Neural-network predictions for materials that may not exist:

* Pt<sub>4</sub>S (space group No. 114): ML-revTPSS predicted E<sub>g</sub> 0.0 eV
* Sr<sub>2</sub>PtSn<sub>3</sub>(001) slab (space group No. 8): ML-BEEF-vdW, on RPBE's structures BEEF-vdW-computed energy of adsorption for OH -1.2 eV
* cubic C (100) covered by trigonal Si<sub>3</sub>N<sub>4</sub> (10-10): ML-r2SCAN+rVV10 (remark: this method failed a lab check) work of separation (WoS) 3.7 J/m^2
* AlAu<sub>4</sub>Bi<sub>6</sub> (space group No. 187): ML-r²SCAN enthalpy of formation 0.0 eV atom⁻¹